{"formula": "Bi4O5S", "sg": "Cm", "case": "at 300 K", "xc": "ML-r2SCAN+rVV10", "wave-like tunneling share of κL in percent": 30}
{"formula": "AcNi2BP2O10", "sg": "P21/m", "case": "at 300 K", "xc": "ML-r2SCAN+U", "wave-like tunneling share of κL in percent": 11}
{"formula": "Be3Ga(BO3)3", "sg": "R-3", "case": "at 300 K", "xc": "ML-r2SCAN", "wave-like tunneling share of κL in percent": 3}
{"formula": "HgMgO2", "sg": "C2/m", "case": "at 300 K", "xc": "ML-r2SCAN", "wave-like tunneling share of κL in percent": 1}
{"formula": "MgMn2Al2PtO8", "sg": "Cmmm", "case": "at 300 K", "xc": "ML-r2SCAN+U", "wave-like tunneling share of κL in percent": 3}
{"formula": "CdAlBiTe", "sg": "Pmn21", "case": "at 300 K", "xc": "ML-r2SCAN", "wave-like tunneling share of κL in percent": 1}
{"formula": "Mg2GeO4", "sg": "Fd-3m", "case": "at 300 K", "xc": "ML-r2SCAN+U", "wave-like tunneling share of κL in percent": 2}
{"formula": "YGaO3", "sg": "P63cm", "case": "at 300 K", "xc": "ML-r2SCAN", "wave-like tunneling share of κL in percent": 5}
{"formula": "NaScO2", "sg": "R-3m", "case": "at 300 K", "xc": "ML-r2SCAN", "wave-like tunneling share of κL in percent": 2}
{"formula": "CuBeAlSe3", "sg": "Cm", "case": "at 300 K", "xc": "ML-r2SCAN", "wave-like tunneling share of κL in percent": 1}
{"formula": "Ag2NiCrF7", "sg": "Imma", "case": "at 300 K", "xc": "ML-r2SCAN+U", "wave-like tunneling share of κL in percent": 43}
{"formula": "Cs2SnO2", "sg": "P212121", "case": "at 300 K", "xc": "ML-r2SCAN", "wave-like tunneling share of κL in percent": 24}
{"formula": "Cs2Co3Se4", "sg": "Fmmm", "case": "at 300 K", "xc": "ML-r2SCAN+rVV10", "wave-like tunneling share of κL in percent": 4}
{"formula": "Sc3HfO6", "sg": "Pnma", "case": "at 300 K", "xc": "ML-r2SCAN", "wave-like tunneling share of κL in percent": 13}
{"formula": "CaGeTe2", "sg": "R3", "case": "at 300 K", "xc": "ML-r2SCAN+rVV10", "wave-like tunneling share of κL in percent": 8}
{"formula": "BaSeB2S6", "sg": "C2/m", "case": "at 300 K", "xc": "ML-r2SCAN", "wave-like tunneling share of κL in percent": 15}